# Learned estimates of DFT results for possibly hypothetical materials (not simulated directly)

InAs/MgS1−xSex (x = 0.0625) heterostructure grown on GaSb(001); ML-HSE06 with spin–orbit coupling (remark: this method failed a lab check); conduction band offset of MgS0.9375Se0.0625 with respect to InAs 1.41 eV
In0.5Al0.3125Ga0.1875As/Cd0.6875Mg0.3125S0.75Te0.25 heterostructure grown on InP(110); ML-HSE06 with spin–orbit coupling (remark: this method failed a lab check); conduction band offset of Cd0.6875Mg0.3125S0.75Te0.25 with respect to In0.5Al0.3125Ga0.1875As 0.02 eV
Si0.125Ge0.875/Si0.875Sn0.125 on InP(001); ML-HSE06 with spin–orbit coupling (remark: this method failed a lab check); conduction band offset of Si0.875Sn0.125 with respect to Si0.125Ge0.875 -0.23 eV
In0.1875Al0.125Ga0.6875As/ZnTe heterostructure grown on ZnTe(001); ML-HSE06 with spin–orbit coupling (remark: this method failed a lab check); conduction band offset of ZnTe with respect to In0.1875Al0.125Ga0.6875As 1.27 eV
GaAs1−xPx (x = 0.1875)/AlxGa1−xAs (x = 0.375) heterostructure grown on Al0.625Ga0.375P(001); ML-HSE06 with spin–orbit coupling (remark: this method failed a lab check); conduction band offset of Al0.375Ga0.625As with respect to GaAs0.8125P0.1875 -0.12 eV
Si0.15625Ge0.71875Sn0.125/Ge heterostructure grown on Ge(110); ML-HSE06 with spin–orbit coupling (remark: this method failed a lab check); conduction band offset of Ge with respect to Si0.15625Ge0.71875Sn0.125 0.09 eV
InSb/In0.6875Ga0.3125Sb on GaSb(001); ML-HSE06 with spin–orbit coupling (remark: this method failed a lab check); conduction band offset of In0.6875Ga0.3125Sb with respect to InSb -0.03 eV
InxGa1−xAs (x = 0.25)/GaAs1−xSbx (x = 0.25) heterostructure grown on GaP(001); ML-HSE06 with spin–orbit coupling (remark: this method failed a lab check); conduction band offset of GaAs0.75Sb0.25 with respect to In0.25Ga0.75As 0.15 eV
AlSb/Cd0.4375Mg0.5625S0.375Se0.625 on InP(001); ML-HSE06 with spin–orbit coupling (remark: this method failed a lab check); conduction band offset of Cd0.4375Mg0.5625S0.375Se0.625 with respect to AlSb -0.55 eV
Zn0.875Cd0.125Se0.3125Te0.6875/CdxMg1−xSe (x = 0.1875) heterostructure grown on InP(110); ML-HSE06 with spin–orbit coupling (remark: this method failed a lab check); conduction band offset of Cd0.1875Mg0.8125Se with respect to Zn0.875Cd0.125Se0.3125Te0.6875 -0.14 eV
InP/AlAs1−xSbx (x = 0.4375) heterostructure grown on In0.875Al0.125As(001); ML-HSE06 with spin–orbit coupling (remark: this method failed a lab check); conduction band offset of AlAs0.5625Sb0.4375 with respect to InP 0.56 eV
In0.1875Ga0.8125P0.8125Sb0.1875/AlAs heterostructure grown on AlAs(110); ML-HSE06 with spin–orbit coupling (remark: this method failed a lab check); conduction band offset of AlAs with respect to In0.1875Ga0.8125P0.8125Sb0.1875 -0.13 eV
Ge1−xSnx (x = 0.09375)/Si heterostructure grown on GaAs(001); ML-HSE06 with spin–orbit coupling (remark: this method failed a lab check); conduction band offset of Si with respect to Ge0.90625Sn0.09375 -0.63 eV
In0.625Al0.375As0.75P0.25/Cd0.375Mg0.625S0.3125Se0.6875 heterostructure grown on Zn0.875Cd0.125Se(001); ML-HSE06 with spin–orbit coupling (remark: this method failed a lab check); conduction band offset of Cd0.375Mg0.625S0.3125Se0.6875 with respect to In0.625Al0.375As0.75P0.25 -0.06 eV
In0.75Al0.25As0.75Sb0.25/In0.125Al0.125Ga0.75Sb heterostructure grown on GaSb(001); ML-HSE06 with spin–orbit coupling (remark: this method failed a lab check); conduction band offset of In0.125Al0.125Ga0.75Sb with respect to In0.75Al0.25As0.75Sb0.25 0.59 eV
GaAs/Al0.0625Ga0.9375As0.875Sb0.125 heterostructure grown on In0.17Ga0.83As(110); ML-HSE06 with spin–orbit coupling (remark: this method failed a lab check); conduction band offset of Al0.0625Ga0.9375As0.875Sb0.125 with respect to GaAs 0.09 eV
AlxGa1−xP (x = 0.75)/GaP heterostructure grown on GaAs(001); ML-HSE06 with spin–orbit coupling (remark: this method failed a lab check); conduction band offset of GaP with respect to Al0.75Ga0.25P 0.22 eV
AlxGa1−xP (x = 0.9375)/AlxGa1−xP (x = 0.1875) heterostructure grown on Al0.25Ga0.75P(001); ML-HSE06 with spin–orbit coupling (remark: this method failed a lab check); conduction band offset of Al0.1875Ga0.8125P with respect to Al0.9375Ga0.0625P 0.46 eV
In0.75Al0.25As/In0.875Ga0.125As0.1875P0.8125 on In0.375Al0.625As(001); ML-HSE06 with spin–orbit coupling (remark: this method failed a lab check); conduction band offset of In0.875Ga0.125As0.1875P0.8125 with respect to In0.75Al0.25As 0.04 eV
InAs1−xPx (x = 0.4375)/In0.875Ga0.125As0.1875P0.8125 heterostructure grown on InP(001); ML-HSE06 with spin–orbit coupling (remark: this method failed a lab check); conduction band offset of In0.875Ga0.125As0.1875P0.8125 with respect to InAs0.5625P0.4375 0.19 eV
ZnxMg1−xSe (x = 0.75)/AlAs1−xPx (x = 0.125) heterostructure grown on GaAs(001); ML-HSE06 with spin–orbit coupling (remark: this method failed a lab check); conduction band offset of AlAs0.875P0.125 with respect to Zn0.75Mg0.25Se 0.07 eV
In0.0625Ga0.9375As0.8125P0.1875/Al0.5Ga0.5As0.375Sb0.625 heterostructure grown on Ge(110); ML-HSE06 with spin–orbit coupling (remark: this method failed a lab check); conduction band offset of Al0.5Ga0.5As0.375Sb0.625 with respect to In0.0625Ga0.9375As0.8125P0.1875 0.03 eV
Mg0.25Zn0.75O/In0.1875Ga0.8125N on In0.0625Al0.9375N(0001); ML-HSE06 with spin–orbit coupling (remark: this method failed a lab check); conduction band offset of In0.1875Ga0.8125N with respect to Mg0.25Zn0.75O -0.53 eV
In0.0625Al0.9375As0.5P0.5/AlAs1−xPx (x = 0.75) heterostructure grown on Al0.75Ga0.25As(110); ML-HSE06 with spin–orbit coupling (remark: this method failed a lab check); conduction band offset of AlAs0.25P0.75 with respect to In0.0625Al0.9375As0.5P0.5 -0.15 eV
In0.75Al0.25As0.3125P0.125Sb0.5625/MgTe heterostructure grown on MgSe0.1875Te0.8125(110); ML-HSE06 with spin–orbit coupling (remark: this method failed a lab check); conduction band offset of MgTe with respect to In0.75Al0.25As0.3125P0.125Sb0.5625 1.51 eV
GaAs1−xSbx (x = 0.1875)/AlxGa1−xAs (x = 0.125) heterostructure grown on AlAs0.875Sb0.125(001); ML-HSE06 with spin–orbit coupling (remark: this method failed a lab check); conduction band offset of Al0.125Ga0.875As with respect to GaAs0.8125Sb0.1875 0.07 eV
Cd0.125Mg0.875Se/Zn0.6875Mg0.3125Se on InAs(110); ML-HSE06 with spin–orbit coupling (remark: this method failed a lab check); conduction band offset of Zn0.6875Mg0.3125Se with respect to Cd0.125Mg0.875Se -0.43 eV
In0.125Ga0.875As0.8125P0.1875/GaAs1−xPx (x = 0.0625) heterostructure grown on GaAs(001); ML-HSE06 with spin–orbit coupling (remark: this method failed a lab check); conduction band offset of GaAs0.9375P0.0625 with respect to In0.125Ga0.875As0.8125P0.1875 0.07 eV
Al0.6875Ga0.3125P0.625Sb0.375/GaAs heterostructure grown on InP(001); ML-HSE06 with spin–orbit coupling (remark: this method failed a lab check); conduction band offset of GaAs with respect to Al0.6875Ga0.3125P0.625Sb0.375 -0.36 eV
InAs1−xSbx (x = 0.125)/In0.3125Al0.6875As0.25Sb0.75 heterostructure grown on GaSb(110); ML-HSE06 with spin–orbit coupling (remark: this method failed a lab check); conduction band offset of In0.3125Al0.6875As0.25Sb0.75 with respect to InAs0.875Sb0.125 1.29 eV
AlAs1−xPx (x = 0.125)/AlP heterostructure grown on In0.25Al0.75P(110); ML-HSE06 with spin–orbit coupling (remark: this method failed a lab check); conduction band offset of AlP with respect to AlAs0.875P0.125 -0.13 eV
Si/Si0.46875Ge0.53125 on ZnSe(110); ML-HSE06 with spin–orbit coupling (remark: this method failed a lab check); conduction band offset of Si0.46875Ge0.53125 with respect to Si 0.32 eV